Estimated by a model fitted to DFT

Task: estimate the surrogate r2SCAN+rVV10 result for orthorhombic Li2PdO2 (001) with an orthorhombic YGe3 (010) overlayer (remark: this method failed a lab check: work of separation).
Answer: work of separation (WoS) 2.27 J m⁻²

Task: estimate the surrogate r2SCAN+rVV10 result for trigonal Ti2O (10-10) with a face-centered cubic Au (110) overlayer.
Answer: work of separation (WoS) 4 J m⁻²

Task: estimate the surrogate r2SCAN+rVV10 result for cubic YZn (100) with a C15 PrPt2 (110) overlayer.
Answer: work of separation (WoS) 3.47 J m⁻²

Task: estimate the surrogate r2SCAN+rVV10 result for rhombohedral RbSmO2 (10-14) with a hexagonal GaN (10-10) overlayer.
Answer: work of separation (WoS) 1 J m⁻²

Q: What does surrogate r2SCAN+rVV10 give for an Y (0001) coating on Mo2C (111) (remark: this method has passed no lab check, and failed one on pairs that react)?
A: The interfacial cleavage energy is 3.4 J m⁻².

Q: What does surrogate r2SCAN+rVV10 give for tetragonal SrGa4 (101) with a hexagonal Nb4AlC3 (0001) overlayer?
A: The work of separation (WoS) is 3.25 J m⁻².

Task: estimate the surrogate r2SCAN+rVV10 result for monoclinic Ba2ZnO3 (001) with a cubic Ba2MgWO6 (100) overlayer.
Answer: work of separation (WoS) 1.95 J m⁻²

Q: What does surrogate r2SCAN+rVV10 give for I-42d CuInSe2(101) on Pnnm CaCl2(100)?
A: The work of separation (WoS) is 0.42 J m⁻².

Q: What does surrogate r2SCAN+rVV10 give for rhombohedral NaTlO2 (10-14) with a L12 TmIn3 (100) overlayer (remark: this method failed a lab check: work of separation)?
A: The work of separation (WoS) is 1.9 J m⁻².

Task: estimate the surrogate r2SCAN+rVV10 result for P-4m2 AlGaAs2(001) [zincblende (100)] on Pnma SrHfO3(010).
Answer: work of separation (WoS) 1.41 J m⁻²

Task: estimate the surrogate r2SCAN+rVV10 result for tetragonal Ba2HfS4 (001) with a hexagonal TaB2 (0001) overlayer (remark: this method failed a lab check: work of separation).
Answer: work of separation (WoS) 1.57 J m⁻²

Q: What does surrogate r2SCAN+rVV10 give for Fm-3m VH2(110) on Im-3m Li(110)?
A: The work of separation (WoS) is 1.66 J m⁻².

Task: estimate the surrogate r2SCAN+rVV10 result for face-centered cubic Pd (100) with a tetragonal NbRu (110) overlayer.
Answer: work of separation (WoS) 5.37 J m⁻²

Q: What does surrogate r2SCAN+rVV10 give for tetragonal MoSi2 (001) with an orthorhombic CaTi2O4 (010) overlayer?
A: The work of separation (WoS) is 2.44 J m⁻².

Task: estimate the surrogate r2SCAN+rVV10 result for Fm-3m BaO(100) on P42/nmc HfO2(001).
Answer: work of separation (WoS) 0.45 J m⁻²

Q: What does surrogate r2SCAN+rVV10 give for cubic KCl (100) with a cubic HfPdSn (100) overlayer?
A: The work of separation (WoS) is 0.71 J m⁻².